Estimated by a model fitted to DFT

Formula  Theory  Remark  Result
Pnma SrCaGe(001) on P4/nmm AgLaOS(001)  ML-predicted r²SCAN+rVV10  -  work of separation per unit area 2.01 J/m2
tetragonal KAgO(101) with a tetragonal Hf3Ge2(110) overlayer  ML-predicted r²SCAN+rVV10  this method failed a lab check: work of separation  work of separation per unit area 1.82 J/m2
rhombohedral Sr2NBr(0001) with a trigonal CaMg2Sb2(0001) overlayer  ML-predicted r²SCAN+rVV10  -  work of separation per unit area 0.36 J/m2
tugarinovite-type MoO2(−101)–Sb(0001) interface  ML-predicted r²SCAN+rVV10  this method has passed no lab check, and failed one on pairs that react  interface separation energy 0.33 J/m2